* Mg2Ga2SiSnO9 in Cmcm, No. 63: ML-r²SCAN shifted to the HSE06 gap ideal solar conversion efficiency of a 0.5 micron thick PV cell without phonon-assisted absorption 0.0 %
* BaTi4Se9 in P321, No. 150, Ti_{i}: ML-r²SCAN with HSE06 band edges (remark: further charges may be stable) (1−/0) CTL below the CBM 0.01 eV
* Sc9Si8 in I-4m2, No. 119: ML-r2SCAN cohesive energy Ec 5.14 eV atom⁻¹
* HfRhMg2 in P4/mmm, No. 123: ML-r2SCAN volume 18.2 Å3/atom